# Predictions of a model fitted to DFT for real and hypothetical materials (not simulated directly)

- Rh₂P–ZnO(10-10) interface: ML-r2SCAN interface energy E_int 1.44 J/m²
- YIn₃–ZnTe(110) interface: ML-r2SCAN interface energy E_int 0.06 J/m²
- V₂Ga₅–GaSb(001) interface: ML-r2SCAN interface energy E_int 1.09 J/m²
- ScGa₃–GaAs(001) interface: ML-r2SCAN interface energy E_int 0.35 J/m²
- V3Pt on c-BN(001): ML-r2SCAN interface energy E_int 3.35 J/m²
- TaCo₃–Ge(110) interface: ML-r2SCAN interface energy E_int 1.13 J/m²
- Nb₅Si₃–α-Ga₂O₃(0001) interface: ML-r2SCAN interface energy E_int -0.12 J/m²
- Y₅Si₃–Ge(110) interface: ML-r2SCAN interface energy E_int -0.68 J/m²
- ErGa2 on O-terminated diamond(110): ML-r2SCAN interface energy E_int -2.52 J/m²
- ScNi2 on ZnSe(001): ML-r2SCAN interface energy E_int -0.02 J/m²
- Y₅Sn₃–ZnS(110) interface: ML-r2SCAN interface energy E_int -1.53 J/m²
- AuCu on 6H-SiC(0001): ML-r2SCAN interface energy E_int 1.57 J/m²
- Ni₄B₃–GaN(0001) interface: ML-r2SCAN interface energy E_int 1.76 J/m²
- Lu₅Si₃–Si(001) interface: ML-r2SCAN interface energy E_int 0.93 J/m²
- ScNi₂Ga–ZnSe(001) interface: ML-r2SCAN interface energy E_int -0.38 J/m²
- NbGa3 on α-Ga2O3(0001): ML-r2SCAN interface energy E_int 1.25 J/m²
- CaGe₂–InGaP₂(001) interface: ML-r2SCAN interface energy E_int -0.35 J/m²
- TaPd₂–Ge(110) interface: ML-r2SCAN interface energy E_int 0.42 J/m²
- YGa–AlAs(001) interface: ML-r2SCAN interface energy E_int -0.57 J/m²
- Ni on AlGaN2(000-1): ML-r2SCAN interface energy E_int 2.13 J/m²
- La₃Sn₇–SiGe(110) interface: ML-r2SCAN interface energy E_int 0.41 J/m²
- Pd₂Ga–Si(111) interface, with interfacial N: ML-r2SCAN interface energy E_int 0.11 J/m²
- Zr₂Cu–InP(001) interface: ML-r2SCAN interface energy E_int -1.40 J/m²
- MoPt2Si3 on GaAs(001): ML-r2SCAN interface energy E_int 0.90 J/m²